ML-r²SCAN+rVV10 gives Fm3̄m Na₂S(110) on top of Cmcm ScSi(010) (remark: this method failed a lab check) an interfacial work of separation of 0.9 J/m².
ML-r²SCAN+rVV10 predicts that P6₄22 TaSi₂(101̄1) on top of P6₃/mmc Sc₂O₂S(0001) (remark: this method failed a lab check) has an interfacial work of separation of 1.0 J/m².
ML-r²SCAN+rVV10 predicts that P4/mmm TiAl(110) on top of I4̄ Hg₂GeSe₄(001) (remark: this method failed a lab check) has an interfacial work of separation of 2.1 J/m².
ML-r²SCAN+rVV10 predicts that P6₃/mmc C(0001) on top of R3̄m NaLuS₂(101̄4) (remark: this method failed a lab check) has an interfacial work of separation of 0.3 J/m².
ML-r²SCAN+rVV10 gives P4/mmm NbIr(110) on top of Pnma SrRuO₃(010) (remark: this method failed a lab check) an interfacial work of separation of 5.0 J/m².
ML-r²SCAN+rVV10 predicts that P4/mmm FePt(001) on top of I4/mmm NbGa₃(001) (remark: this method failed a lab check) has an interfacial work of separation of 4.4 J/m².
ML-r²SCAN+rVV10 predicts that P6₃mc AlN(101̄0) on top of F4̄3m GaAs(100), fit 2 (remark: this method failed a lab check) has an interfacial work of separation of 1.6 J/m².
ML-r²SCAN+rVV10 predicts that I4₁/amd NbBO₄(110) on top of P2₁ Te₂O₅(001) (remark: this method failed a lab check) has an interfacial work of separation of 1.0 J/m².
ML-r²SCAN+rVV10 predicts that F4̄3m GaAs(110) on top of Fm3̄m Cu(110), fit 4 (remark: this method failed a lab check) has an interfacial work of separation of 1.9 J/m².
ML-r²SCAN+rVV10 gives Pnna BiNbO₄(110) on top of I4/mmm Bi₂O₂Se(112) (remark: this method failed a lab check) an interfacial work of separation of 0.8 J/m².
ML-r²SCAN+rVV10 predicts that Cmcm YGe(010) on top of R3̄m CuInO₂(011̄2) (remark: this method failed a lab check) has an interfacial work of separation of 1.8 J/m².
ML-r²SCAN+rVV10 predicts that P3̄m1 MgI₂(0001) on top of P4̄m2 InGaP₂(100) [zincblende (110)] (remark: this method failed a lab check) has an interfacial work of separation of 0.2 J/m².
ML-r²SCAN+rVV10 gives P4/nbm BaAl₂Te₄(100) on top of F4̄3m AlP(110) (remark: this method failed a lab check) an interfacial work of separation of 0.3 J/m².
ML-r²SCAN+rVV10 predicts that P4/nmm BaHfN₂(001) on top of Pnma CaMnO₃(010) (remark: this method failed a lab check) has an interfacial work of separation of 3.3 J/m².
ML-r²SCAN+rVV10 gives I4/m Ba₂CaWO₆(101) on top of I4/mmm BaO₂(110) (remark: this method failed a lab check) an interfacial work of separation of 1.1 J/m².
ML-r²SCAN+rVV10 gives R-3m Sb(01-15) on I4/mmm Ca2ZnN2(001) (remark: this method failed a lab check) an interfacial work of separation of 0.5 J/m².
ML-r²SCAN+rVV10 predicts that I4₁/amd TiO₂(112) on top of P6₃/mmc InSe(0001) (remark: this method failed a lab check) has an interfacial work of separation of 0.2 J/m².
ML-r²SCAN+rVV10 predicts that Pm3̄m TbHg(100) on top of Fdd2 Ba₃P₄(010) (remark: this method failed a lab check) has an interfacial work of separation of 1.7 J/m².
ML-r²SCAN+rVV10 gives P6₃/mmc RhTe(101̄0) on top of Pm3̄n Nb₃Sn(110) (remark: this method failed a lab check) an interfacial work of separation of 3.7 J/m².
ML-r²SCAN+rVV10 gives Pnma GdAlO₃(100) on top of R3̄ MgPdF₆(011̄2), fit 2 (remark: this method failed a lab check) an interfacial work of separation of 1.2 J/m².
ML-r²SCAN+rVV10 predicts that Fm3̄m Na₂Se(111) on top of P6₃/mmc WS₂(0001) (remark: this method failed a lab check) has an interfacial work of separation of 0.3 J/m².
ML-r²SCAN+rVV10 predicts that Pa3̄ PdAs₂(100) on top of I4̄2d SiO₂(001) (remark: this method failed a lab check) has an interfacial work of separation of 1.2 J/m².
ML-r²SCAN+rVV10 predicts that Fm-3m NaF(100) on Fm-3m PbSe(100) (remark: this method failed a lab check) has an interfacial work of separation of 0.3 J/m².
ML-r²SCAN+rVV10 gives Fd3̄m Pd₁₃Te₃(111) on top of P3₁21 Se(101̄0) (remark: this method failed a lab check) an interfacial work of separation of 1.8 J/m².
ML-r²SCAN+rVV10 predicts that Fm-3m CaS(100) on P3221 SiO2(10-11), fit 2 (remark: this method failed a lab check) has an interfacial work of separation of 1.6 J/m².
ML-r²SCAN+rVV10 predicts that I4̄2d AgAlSe₂(101) on top of Pm3̄m PbTiO₃(110) (remark: this method failed a lab check) has an interfacial work of separation of 1.1 J/m².
ML-r²SCAN+rVV10 predicts that P6/mmm ZrB₂(101̄1) on top of P6₃/mmc BaNiO₃(101̄0) (remark: this method failed a lab check) has an interfacial work of separation of 2.3 J/m².
ML-r²SCAN+rVV10 gives P6₃/mmc Co(0001) on top of P4₂/mbc SeO₂(100) (remark: this method failed a lab check) an interfacial work of separation of 1.4 J/m².
ML-r²SCAN+rVV10 predicts that P-1 HfZrO4(110) [baddeleyite (110)] on R-3m SrCeN2(10-14) (remark: this method failed a lab check) has an interfacial work of separation of 2.0 J/m².
ML-r²SCAN+rVV10 predicts that P63/mmc TaS2(0001) on Pmn21 Cu2ZnSiS4(010) (remark: this method failed a lab check) has an interfacial work of separation of 0.4 J/m².
ML-r²SCAN+rVV10 gives P6̄m2 WC(101̄0) on top of F4̄3m YPtSb(110) (remark: this method failed a lab check) an interfacial work of separation of 2.5 J/m².
ML-r²SCAN+rVV10 predicts that F-43m ZnS(110) on I4mm BaSrTi2O6(110) [perovskite (100)] (remark: this method failed a lab check) has an interfacial work of separation of 0.7 J/m².